Values estimated by a neural network for materials that may not exist:

With ML-DFT (r2SCAN), we obtain for Sc₃Ga₂N₂(111) surface [Im3̄m, no. 229] a workfunction of 3.56 eV.

With ML-DFT (r2SCAN), we obtain for CaO2 [C2/c] (at 300 K) an isotopically pure lattice thermal conductivity of 12.0 W m⁻¹ K⁻¹.

With ML-r²SCAN with HSE06 band edges, we obtain for Ta on Ba's site in Ba2RhTaO6 [P63/mmc] (in the growth that favours it most) (remark: further charges may be stable) a formation energy for EF in the middle of the band gap of 4.73 eV.

Calculations on Fm3̄m K₂O (111) on top of I4/mmm Bi₂O₂Se (103) with ML-r²SCAN+rVV10 (remark: this method failed a lab check) yield an interface separation energy of 0.66 J m⁻².

Calculations on amorphous Si₀.₃₈Y₀.₃₆Sc₀.₂₆O₁.₆₉ with ML-DFT (r2SCAN) (remark: a learned potential made the glass) yield an energy of formation (E_form) of -3.45 eV atom⁻¹.

With ML-DFT (r2SCAN), we obtain for ThIrF [P6₃/mmc, no. 194] a compression modulus of 144 GPa.

With ML-r²SCAN+rVV10, we obtain for P3̄m1 NiTe₂ (0001) on top of P6₃/mcm Ti₅Si₃ (101̄0) (remark: this method failed a lab check) an interface separation energy of 2.56 J m⁻².

Calculations on a β-AlGa₀.₇₅In₀.₂₅O₃/β-In₀.₅Al₁.₅O₃ heterostructure on a (2̄01) β-Al₀.₇₅In₀.₂₅GaO₃ substrate with an ML model of a dielectric-dependent hybrid with spin–orbit coupling (remark: this method failed a lab check) yield a valence-band offset (first layer minus the second layer) of -0.01 eV.